These calculated values have been blurred a little, so none is exact.

With approximate r2SCAN meta-GGA, the metastable transition level above valence band (+2/+1) for the sulfur–aluminum complex (SO–AlHf) in m-HfO2 (remark: a level of Al_Hf–S_O may be missing) is 0.4 eV.
Note on N on O's site next to W on In's site in InGaZnO4 (P2/m, an ordered alloy) (remark: N_O–W_In(+7) has rearranged away from the named sites; N_O–W_In(+7) may not be converged; N_O(+4) may not be converged; W_In(+3) may not be converged): binding energy (positive if they attract) (N_O(+4) + W_In(+3) → N_O–W_In(+7)) with approximate PBE0 is -2.06 eV.
Modelling a Σ9(114) GB in W (model 2) with Cl replacing the W atom at the expanded site with approximate r2SCAN (Ansatz, on a learned potential's structure, grain ang: 15, mesh ang: 32, relaxed ang: 10), one finds that the segregation energy per defect is about -2.21 eV.
Property: segregation energy (from the interior of GaAs); system: Te in place of As at the interface of Al0.25Ga0.75As on GaAs(001) (1.56×10¹⁴ per cm²); approximate r2SCAN meta-GGA value: -0.01 eV.
Note that the approximate HSE06 hybrid DFT binding energy (positive if they attract) (C_O(+2) + F_O(+1) + 4 e⁻ → C_O–F_O(-1)) for the fluorine–carbon complex (FO–CO) in c-In2O3 is 0.1 eV.
With exchange and correlation described by approximate HSE06 hybrid DFT, the transition level above valence band (-1/-3) for the hydrogen–carbon complex (H_i–C_Si) in β-N4Si3 (P6_3/m) is about 3.94 eV.
Result for the In0.5Ga0.5P/GaAs(001) heterojunction with an interfacial Cu interstitial (0.78×10¹⁴ cm⁻²), approximate r2SCAN meta-GGA level, segregation energy (from the interior of In0.5Ga0.5P): -0.02 eV.
Q: What is the approximate r2SCAN (Ansatz, relaxing) segregation energy per defect for the copper Σ11(113) boundary hosting silicon in interstitial void no. 1? A: 0.20 eV.
If you need the electron barrier from the lower sheet into the upper for bismuth oxychloride/cadmium iodide bilayer, approximate r2SCAN+rVV10 with HSE06 band edges gives about -0.66 eV.
